{"formula": "Pnnm FeSe2(101) on F-43m GaAs(110)", "xc": "ML-r2SCAN+rVV10", "shortest distance across [Å]": 2.4}
{"formula": "cubic ZrN (100) on an orthorhombic ScAlN2 (110) [wurtzite (10-10)] substrate", "xc": "ML-r2SCAN+rVV10", "shortest distance across [Å]": 2.1}
{"formula": "tetragonal SrGa4 (112) on a rhombohedral GeSb2Te4 (0001) substrate", "xc": "ML-r2SCAN+rVV10", "shortest distance across [Å]": 2.8}
{"formula": "cubic SrTiO3 (100) on a tetragonal CuInS2 (101) substrate", "xc": "ML-r2SCAN+rVV10", "shortest distance across [Å]": 2.1}